{"compound": "Cu3AlGeS5", "space_group": "Cc", "method": "ML-DFT (r2SCAN)", "CB1–CB2 separation [eV]": 0.5}